ML-r²SCAN+rVV10 gives Hf4ZnC2S [P-6m2] a ΔH_f of -1.1 eV/atom. ML-r2SCAN meta-GGA predicts that MnIrO4 [Pm] has a ΔH_f of -1.4 eV/atom. ML-r²SCAN+rVV10 gives Be3MoN4 [P-43m] a ΔH_f of -1.0 eV/atom. ML-r²SCAN+rVV10 predicts that CaSn4Bi2Sb2 [P-1] has a ΔH_f of -0.2 eV/atom.